Surrogate-model predictions

Formula, Theory, Remark, Work of separation per unit area [J/m2]
film of SrMg(110) on ZrRu(110), estimated r2SCAN+rVV10, -, 2.2
Pnma NiSi(001) on Fm-3m Rb2Te(110), estimated r2SCAN+rVV10, this method failed a lab check: work of separation, 0.76